# Approximate values from a learned model for known or invented materials (not calculations)

Compound	Symmetry	System	Theory	Remark	Transition level above valence band (+1/0) [eV]
cubic ZnSe (zinc selenide)	F-43m	Pt atom occupying a Zn lattice site (PtZn)	ML-r2SCAN with HSE06 band edges	further charges may be stable	0.57
tetragonal CaSiP2	P41212	P vacancy (VP)	ML-r2SCAN with HSE06 band edges	further charges may be stable	1.22
tetragonal CdGeP2	I-42d	P antisite on the Ge site (PGe)	ML-HSE06	further charges may be stable	1.59
triclinic C10H9ClO2	P-1	C self-interstitial (C_{i})	ML-r2SCAN with HSE06 band edges	further charges may be stable	1.18
tetragonal Be2SnGeAs4	I-4	O atom occupying an As lattice site (OAs)	ML-HSE06	further charges may be stable	0.08
tetragonal AgCd2GaS4 (silver cadmium gallium sulfide)	I-42m	Sm atom occupying a Cd lattice site (SmCd)	ML-r2SCAN with HSE06 band edges	further charges may be stable; 4f levels left out	2.08
monoclinic CsLuZnSe3 (cesium lutetium zinc selenide)	Pc	Lu antisite on the Zn site (LuZn)	ML-HSE06	further charges may be stable	2.61
rhombohedral InGeSe	R-3m	N atom occupying a Se lattice site (NSe)	ML-HSE06	further charges may be stable	0.01
PoO2	Fm-3m	Nb on Po's site	ML-HSE06	further charges may be stable	2.57
rhombohedral KGaPb2O4 (potassium gallium lead oxide)	R3m	Sn atom occupying a Ga lattice site (SnGa)	ML-r2SCAN with HSE06 band edges	further charges may be stable	2.64
triclinic LaCu3Hg4B2Se8S2	P-1	Li at an interstitial site (Li_{i})	ML-DD-RSH-CAM	further charges may be stable	1.63
FeCaO2	R-3m	interstitial Fe	ML-HSE06	further charges may be stable	2.36
orthorhombic La2ScN3 (lanthanum scandium nitride)	Imm2	N antisite on the La site (NLa)	ML-HSE06	further charges may be stable	0.70
tetragonal Li2CuIn2AlTe6	I-42d	N atom occupying a Te lattice site (NTe)	ML-r2SCAN+rVV10 with HSE06 band edges	further charges may be stable	0.08
tetragonal Mg2TeS	I-42d	S antisite on the Mg site (SMg)	ML-r2SCAN+rVV10 with HSE06 band edges	further charges may be stable	0.80
monoclinic C5H6AgNO3	P21/c	H self-interstitial (H_{i})	ML-HSE06	further charges may be stable	1.63